Output of a DFT surrogate for materials that may not exist (not first-principles results).

## FeCoPd (space group I4mm)
ML-r2SCAN results
cohesive energy (E_coh): 4.54 eV/atom

## monoclinic SrLaMnS4 (space group P21/m, no. 11)
ML-r²SCAN+rVV10 results
bulk modulus −V(∂P/∂V): 50 GPa

## orthorhombic CaIrZn4 (space group Pmma, no. 51)
ML-r2SCAN results
DOS at EF: 0.392 per eV per atom

## monoclinic K2NaInCl4 (space group P2/m, no. 10)
ML-r²SCAN+rVV10 shifted to the HSE06 gap results
ideal solar conversion efficiency of a 0.5 micron thick PV cell without phonon-assisted absorption: 0.1 %

## Zr4W2Re7 (space group C2/m)
ML-r2SCAN results
ħω_p (max): 3.61 eV

## rhombohedral La2Ni16Cu (space group R3m, no. 160)
ML-r2SCAN results
highest spin moment in any atom-centred sphere: 0.79 μ_B

## Ba7Ca2BiB2N7 (space group P4/mmm)
ML-r²SCAN+rVV10 and r²SCAN results
electron Fröhlich parameter αe: 2.00

## rhombohedral SrCa2CdO4 (space group R-3m, no. 166)
ML-r2SCAN results
width of the largest phonon bandgap: 0 cm^-1